{"formula": "IrSn/GaAs(110) stack", "xc": "ML-DFT (r2SCAN)", "interface energy E_int [J m-2]": 0.77}
{"formula": "Pd2SeO3", "sg": "R-3", "xc": "ML-hybrid DFT (HSE06)", "predicted VBM–CBM gap [eV]": 1.59}
{"formula": "InxGa1−xP (x = 0.1875)/In0.375Al0.3125Ga0.3125P heterostructure (substrate: GaP(001))", "xc": "ML-HSE06+SOC", "remark": "this method failed a lab check", "conduction band offset (second layer relative to the first layer) [eV]": -0.24}
{"formula": "Mg3SbN", "sg": "Pnma", "xc": "ML-DFT (r2SCAN)", "optical permittivity ε_opt": 10.1}
{"formula": "amorphous Hf63La35Si2 oxide", "xc": "ML-DFT (r2SCAN)", "remark": "a learned potential made the glass", "static relative permittivity": 21.0}
{"formula": "Sr12BiV7O32", "sg": "P1", "xc": "ML-DFT (r2SCAN)", "r2SCAN electronic dielectric constant": 3.51}
{"formula": "Bi2SbO5", "sg": "P21/c", "xc": "ML-r²SCAN+rVV10", "ΔE_f [eV atom⁻¹]": -1.40}
{"formula": "SnRhNiLaAs", "sg": "P4/nmm", "xc": "ML-DFT (r2SCAN)", "predicted VBM–CBM gap [eV]": 0.00}
{"formula": "In0.8125Ga0.1875As0.8125Sb0.1875/In0.75Al0.0625Ga0.1875As heterostructure (substrate: GaSb(001))", "xc": "ML-HSE06+SOC", "remark": "this method failed a lab check", "valence band offset (first layer relative to the second layer) [eV]": 0.13}
{"formula": "V2Ga5GeB2Ir", "sg": "P4mm", "xc": "ML-DFT (r2SCAN)", "predicted VBM–CBM gap [eV]": 0.00}
{"formula": "PtZn", "sg": "P213", "case": "(110) surface", "xc": "ML-DFT (r2SCAN)", "E_surf [J m-2]": 1.51}
{"formula": "PrCd3P3", "sg": "P63/mmc", "xc": "ML-DFT (r2SCAN)", "shear modulus [GPa]": 35.6}
{"formula": "HfCeO4", "sg": "Fd-3m", "xc": "ML-DFT (r2SCAN)", "orientation-averaged linear expansion coefficient α(300 K) [ppm/K]": 8.8}
{"formula": "CrTc on amorphous HfO2", "xc": "ML-DFT (r2SCAN)", "remark": "a learned potential made the glass; this method failed a lab check", "effective workfunction Φ_eff [eV]": 4.02}
{"formula": "Cs2SbSe3", "sg": "Cc", "case": "V_Cs center, under the most favorable growth conditions for the defect", "xc": "ML-r²SCAN with HSE06 band edges", "remark": "further charges may be stable", "midgap formation energy [eV]": 0.63}
{"formula": "amorphous Al75Si17Ni8 oxynitride with 47% N", "xc": "ML-r²SCAN with HSE06's shift", "remark": "a learned potential made the glass; this method failed a lab check", "predicted Tauc gap [eV]": 4.04}
{"formula": "Ta3Al5Bi10O30", "sg": "P6/mmm", "case": "Ir on Ta's site", "xc": "ML-hybrid DFT (HSE06)", "remark": "further charges may be stable", "trap level E_t − E_v (0/-) [eV]": 0.80}
{"formula": "Cu3Au(111)/Ti2N(110) interface", "xc": "ML-r²SCAN+rVV10", "remark": "this method failed a lab check", "reversible work per unit area to separate the interface into two free surfaces [J m-2]": 3.07}
{"formula": "TiAl/3C-SiC(001) stack", "xc": "ML-DFT (r2SCAN)", "interface energy E_int [J m-2]": 1.72}
{"formula": "Rb3KIn2Br6", "sg": "C2/m", "xc": "ML-r²SCAN+rVV10", "m_h [m_0]": 7.6}
{"formula": "H14C10N7ClO6", "sg": "Pc", "xc": "ML-hybrid DFT (HSE06)", "predicted VBM–CBM gap [eV]": 3.43}
{"formula": "MgCdBi12P8O40", "sg": "P-1", "xc": "ML-DFT (r2SCAN)", "m_h [m_0]": 5.5}
{"formula": "HfBaSe3", "sg": "P2_1/m", "case": "temperature: 300", "xc": "ML-DFT (r2SCAN)", "isotopically pure average lattice thermal conductivity at 300 K (r2SCAN, BTE) [W m-1 K-1]": 1.19}
{"formula": "amorphous Zn–Sr–O (25 at.% Zn, 25 at.% Sr and 50 at.% O)", "xc": "ML-r²SCAN+rVV10", "remark": "a learned potential made the glass", "Young's modulus [GPa]": 62}